Surrogate-model predictions

Crystal; Case; Method; Binding energy when E_F lies at the valence band's top [eV]
wurtzite GaN; substitutional C on the N site and an extra N atom between lattice sites side by side; ML-HSE06; 3.4